Surrogate-model predictions

According to surrogate HSE06, the nearest-neighbour configuration of interstitial H and Zn at a site normally held by Y in bixbyite Y2O3 (remark: shallow levels aren't counted) has a ε(+2/+1) − E_V of 0.57 eV. At the ML-estimated HSE06 level, the first-neighbour pair formed by a vacant O site and K substituting for Zr in HfZrO4 (Pc) (an ordered alloy) (remark: shallow levels aren't counted) shows a location of ε(-1/-2) above the valence band edge of 4.54 eV. According to surrogate HSE06, an extra Fe atom between lattice sites adjacent to Ge occupying one C site in diamond has a neutral complex dissociation energy of 0.32 eV. According to estimated HSE06, the nearest-neighbour configuration of Mg substituting for Ga and interstitial Cr in β-Ga2O3 (C2/m) has a charge-conserving binding energy for Mg_Ga(-1) + Cr_i(+3) → Mg_Ga–Cr_i(+2) of 1.6 eV. According to surrogate HSE06, a complex of substitutional sodium on the aluminum sublattice and a vacancy on the oxygen site in α-Al2O3 (remark: shallow levels aren't counted) has a 0/-1 thermodynamic level (from VBM) of 4.61 eV. According to estimated HSE06, the Te_Ge-Mn_i complex in germanium (remark: shallow levels aren't counted) has a transition level for +2/+1 relative to the VBM of 0.43 eV. At the estimated HSE06 level, the Cr_i defect and F on the Si sublattice side by side in 4H-SiC shows a binding energy of the pair in charge state +2 of 1.67 eV. At the ML-predicted HSE06 level, one Si atom in place of a host N atom adjacent to the S-on-N substitution in wurtzite AlN shows an energy released by the reaction S_N(+1) + Si_N(0) → S_N–Si_N(+1) of 0.18 eV. At the ML-estimated HSE06 level, Fe(i)^0 in SiO2 (α-quartz) shows a migration barrier of 0.29 eV. According to ML-HSE06, the first-neighbour pair formed by one Ag atom in place of a host Zr atom and the C_O substitutional defect in monoclinic ZrO2 (P21/c) has a binding energy for all-neutral constituents of 7.56 eV. According to ML-predicted HSE06, the Ge interstitial [0] in ZnO (wurtzite) has a rate-limiting migration barrier of 0.85 eV. According to ML-predicted r2SCAN, diffusing Mn interstitials with charge +2 in zinc-blende GaSb has an energy barrier for diffusion (excluding formation) of 0.57 eV.